ML-DFT (r2SCAN) predicts that ZnGa7 (I4/mmm, tetragonal) has a Drude plasma energy ħΩ_p of 9.91 eV.
ML-DFT (r2SCAN) gives crystalline Ni3Ti on amorphous HfSiO4 (remark: a learned potential made the glass; this method failed a lab check) an effective metal work function of 4.36 eV.
ML-DFT (r2SCAN) predicts that CrAgAl2 (Fm-3m) has a compression modulus of 108 GPa.
ML-r2SCAN+rVV10 gives glassy Zr0.33Hf0.31Ti0.2Nb0.16O2.08 (remark: a learned potential made the glass) a Young's modulus E of 128 GPa.
ML-r2SCAN+rVV10 with HSE06 band edges predicts that a PdCu3(100) contact on YNbO4(010) (remark: this method failed a lab check) has a ΦBn of 0.82 eV.
ML-HSE06 + SOC gives GaP0.3125Sb0.6875/In0.875Al0.125P on GaSb(001) (remark: this method failed a lab check) a conduction band offset Ec(second layer) − Ec(first layer) of -0.05 eV.
ML-r2SCAN+rVV10 gives an Al(111) contact to ML SnSe2 a work of separation without relaxation of 4.88 J/m².
ML-DFT (r2SCAN) predicts that a (210) slab of LaSnGeIrPd (P21/m, monoclinic) has a surface energy σ of 1.15 J/m².
ML-hybrid DFT (HSE06) predicts that IrAl2Ac3O9 (I-4, tetragonal) has a predicted E_gap of 3.23 eV.
ML-DFT (r2SCAN) gives a (121) slab of calcium magnesium orthosilicate (Pnma, orthorhombic) a surface energy σ of 1.29 J/m².
ML-DFT (r2SCAN) predicts that a neutral Pd vacancy in Sr2PdZn2P3 (P63/mmc) (Pd-rich) has an E_form of 1.25 eV.
ML-DFT (r2SCAN) predicts that a neutral vacancy on the Au sublattice (V_Au) in Sn3Au2 (Pnma, orthorhombic) (in the gold-rich limit) has an E_form of 0.86 eV.
ML-r2SCAN+rVV10 predicts that Cmc21 BaZnF4(010) on Fm-3m SrF2(110) (remark: this method failed a lab check) has an ideal work of separation (W_sep) of 0.67 J/m².
ML-DFT (r2SCAN) predicts that PdAsSe (P213, cubic) has an intrinsic resistivity at 300 K of 41.3 μΩ-cm.
an ML model of a dielectric-dependent hybrid + SOC predicts that a SrZrO3/PbTiO3 heterostructure, strained to NaTaO3 (001) (remark: this method failed a lab check) has a conduction band offset Ec(second layer) − Ec(first layer) of -1.93 eV.
an ML model of a dielectric-dependent hybrid + SOC predicts that AgNbO3/LaLuO3 on YInO3(001) (remark: this method failed a lab check) has a conduction band offset Ec(second layer) − Ec(first layer) of 3.94 eV.